Machine-learning estimates (not calculations):

Within ML-HSE06 with spin-orbit coupling where it matters, averaged at 300 K, over all directions, Be2Si2AsP3 [C2] is found to have a mean hole mass in HSE06 of 0.4 mₑ.